Predictions of a model fitted to DFT for materials that may not exist (not first-principles results)

Within ML-r²SCAN+rVV10, a stack of two TiTeO$_{3}$(F$_{2}$O) monolayers (remark: this method failed a lab check) is found to have a separation energy per unit area of 0.494 J/m².
La2Pt3Al4Ge (P-4m2) was studied in ML-DFT-r2SCAN, where its modulus of rigidity equals 32.1 GPa.
bcc Cs (110) on top of trirutile MgSb$_{2}$O$_{6}$ (100), coincidence cell 2 was studied in ML-r²SCAN+rVV10 (remark: this method failed a lab check), where its work of separation per unit area equals 1.64 J/m².
A (100) slab of Sc$_{3}$Fe intermetallic (Pnma, no. 62) was studied in ML-DFT-PBEsol, where its γ$_{surf}$ equals 1.46 J/m².
ZrGa on F-terminated diamond(110) was studied in ML-r²SCAN with HSE06 band edges (remark: this method failed a lab check), where its electron barrier height equals 0.62 eV.
Sr$_{2}$Ni$_{6}$RhGe (strontium nickel rhodium germanide) (C2/m, no. 12) was studied in ML-DFT-r2SCAN, where its ΔH$_{f}$ equals -0.16 eV per atom.
glassy Si–Ta–Sc–O–N (25.3 at.% Si, 6.4 at.% Ta, 2 at.% Sc, 59.7 at.% O and 6.6 at.% N) was studied in ML-DFT-r2SCAN (remark: a learned potential made the glass), where its predicted band gap including tail states equals 3.13 eV.
Within ML-DFT-HSE06, CaC$_{2}$Se$_{2}$O$_{6}$F$_{6}$ (R-3, no. 148) is found to have an electronic contribution to the dielectric constant of 2.22.
glassy La–Bi–Hf–O (16.7 at.% La, 15.9 at.% Bi, 6.2 at.% Hf and 61.2 at.% O) was studied in ML-DFT-r2SCAN (remark: a learned potential made the glass), where its DC dielectric constant equals 23.2.
Within ML-DFT-r2SCAN, Fe as a dilute alloying solute in Ir (Fm-3m, no. 225) is found to have a solution energy E$_{sol}$ (elemental solute reference) of -0.38 eV.
Within ML-DFT-r2SCAN, Fe$_{2}$Tc$_{4}$Ni$_{2}$SnAu$_{3}$ (Cmm2, no. 35) is found to have a predicted energy band gap of 0.00 eV.
TaIr on c-BN(110) was studied in ML-r²SCAN with HSE06 band edges (remark: this method failed a lab check), where its electron barrier height equals 3.09 eV.